Surrogate-model predictions

Within ML-r²SCAN+rVV10, I4/mmm HfH2(101) on Pnma NiSi(111) is found to have a work of separation of 3.07 J/m².